ML estimates for known or invented materials (not first-principles results)

Compound & Space group & Functional & Remark & Highest zone-center phonon [cm-1] \\
\hline
orthorhombic Hf2GeC & No. 44 & ML-r²SCAN & without LO-TO splitting & 598 \\
cubic NiZnBi & No. 216 & ML-r²SCAN & without LO-TO splitting & 183 \\
NaLaSn2O6 & Pmc21 & ML-r²SCAN+rVV10 & without LO-TO splitting & 737 \\
triclinic YPSe2S2 & No. 2 & ML-r²SCAN+rVV10 & without LO-TO splitting & 570 \\
monoclinic Pt2Al9 & No. 14 & ML-r²SCAN & without LO-TO splitting & 417 \\
tetragonal Cu4Ga4GeS12 & No. 114 & ML-r²SCAN+rVV10 & without LO-TO splitting & 402 \\
Bi4BeS7 & C2/m & ML-r²SCAN & without LO-TO splitting & 558 \\
AgZnVS4 & I-4 & ML-r²SCAN & without LO-TO splitting & 450 \\
rhombohedral Ge3Ir2S3 & No. 148 & ML-r²SCAN+rVV10 & without LO-TO splitting & 394 \\
PrMg & Pm-3m & ML-r²SCAN & without LO-TO splitting & 198 \\
monoclinic Li4Pb3Sn(PO4)4 & No. 6 & ML-r²SCAN+U & without LO-TO splitting & 1113 \\
trigonal SrMgAuP2 & No. 156 & ML-r²SCAN & without LO-TO splitting & 329 \\
rhombohedral RbPrO2 & No. 166 & ML-r²SCAN & without LO-TO splitting & 434 \\
tetragonal PbCu2O4 & No. 88 & ML-r²SCAN & without LO-TO splitting & 589 \\
trigonal MgFeF6 & No. 149 & ML-r²SCAN & without LO-TO splitting & 631 \\
HgGaPaCl6 & P-31c & ML-r²SCAN+rVV10 & without LO-TO splitting & 307 \\